| crystal | symmetry | system | theory | anharmonic phonon line width in % of frequency (heat-capacity-weighted average) |
|---|---|---|---|---|
| HfMo3N4F4 | R3 | 300 K | ML-r²SCAN | 0.97 |
| Sr5Ta4O15 | P-3m1 | 300 K | ML-r²SCAN | 3.47 |
| ZnYAsSe | R3m | 300 K | ML-r²SCAN | 1.92 |
| strontium scandate | Fd-3m | 300 K | ML-r²SCAN+U | 2.39 |
| Zn2LuFeO5 | Cmc21 | 300 K | ML-r²SCAN+U | 2.31 |
| RbCeMgTe3 | Cmcm | at 300 K | ML-r²SCAN+rVV10 | 2.04 |
| Cs2Ti2MnGe2Cl5O9 | Cmcm | 300 K | ML-r²SCAN+rVV10 | 3.83 |
| Zn2ScPO6 | C2/c | 300 K | ML-r²SCAN | 2.17 |
| Lu2ZrSe5 | Pnma | 300 K | ML-r²SCAN+rVV10 | 1.66 |
| Ce3FeSbS7 | P63 | 300 K | ML-r²SCAN | 4.84 |
| Fr2CdTe2 | Ibam | at 300 K | ML-r²SCAN+rVV10 | 4.15 |
| Rb2TiSb2 | Ibam | 300 K | ML-r²SCAN+rVV10 | 2.81 |
| Na2ZnCoF6 | P-1 | at 300 K | ML-r²SCAN+U | 6.39 |
| K3Nd2As3O10 | P212121 | at 300 K | ML-r²SCAN+rVV10 | 4.55 |
| SnAsO3F | P21/c | at 300 K | ML-r²SCAN+rVV10 | 3.21 |
| CsCd4P3 | P4/mmm | 300 K | ML-r²SCAN | 4.15 |
| TiHf3O8 | Immm | 300 K | ML-r²SCAN | 2.82 |
| iridium diphosphide | P21/c | 300 K | ML-r²SCAN | 0.24 |
| RbAlGeO4 | I-4 | 300 K | ML-r²SCAN | 3.46 |
| Y4SiS4 | C2/m | 300 K | ML-r²SCAN+rVV10 | 1.00 |
| Ga5Sb3Se3 | Pmm2 | 300 K | ML-r²SCAN+rVV10 | 0.87 |
| Fe2H3Br | P-3m1 | 300 K | ML-r²SCAN | 4.54 |
| thallic bromide | C2/m | 300 K | ML-r²SCAN+rVV10 | 6.17 |
| RuAsTe | P21/c | 300 K | ML-r²SCAN | 0.29 |
| PrInMoO6 | P1 | at 300 K | ML-r²SCAN | 3.14 |
| BiMnO(PO4) | P21/c | at 300 K | ML-r²SCAN+U | 3.50 |
| Pr2Co3TeAuO13 | P42nm | 300 K | ML-r²SCAN+U | 2.10 |
| GaSc2N3 | Cc | 300 K | ML-r²SCAN | 0.83 |
| mercury titanate | P-1 | 300 K | ML-r²SCAN+rVV10 | 3.36 |
| NiIn2HfO6 | R3 | at 300 K | ML-r²SCAN+U | 1.84 |
| K6TaNbO8 | P-4m2 | at 300 K | ML-r²SCAN+rVV10 | 6.28 |
| FrSmSe2 | R-3m | at 300 K | ML-r²SCAN+rVV10 | 1.59 |